Learned estimates of DFT results for materials that may not exist:

crystal & symmetry & method & remark & result \\
\hline
Pt₅₀Pd₁₀Sr₂Ba₃ & Fmmm & ML-r2SCAN meta-GGA & - & interband ε2 (0.5 eV) 141 \\
GaSe(0001) (P6̄m2) on top of monoclinic ZrO₂(111̄) & - & ML-r2SCAN+rVV10 with HSE06 band edges & - & conduction offset (film less substrate) -1.18 eV \\
CuIr₆Mn & Fm3̄m & ML-r2SCAN meta-GGA & - & reflectance (650 nm) 75.3 % \\
OsWTi₅B₆ & C2/m & ML-r2SCAN meta-GGA & - & states at the Fermi level 0.286 per eV per atom \\
Sr2TiGa8O16 & P-1 & ML-r2SCAN meta-GGA & - & Debye temperature 459 K \\
Ca3Cu6RuCo2 & R-3m & ML-r2SCAN meta-GGA & - & Young's modulus 101 GPa \\
B-terminated rhenium diboride-type ReB₂(0001)–Na(110) interface & - & ML-r2SCAN+rVV10 & this method failed a lab check & work of adhesion (at most twice the metal's surface energy) 0.54 J/m² \\
Ti₂Ni₂SbIrPd₅ & Immm & ML-r2SCAN meta-GGA & - & magnetisation 0.027 T \\